P63/mmc Cd(0001) on Fd-3m PrMg2(110)
functional: ML-r2SCAN+rVV10
remark: this method failed a lab check
work per unit area to separate the interface into two free surfaces: 1.77 J/m2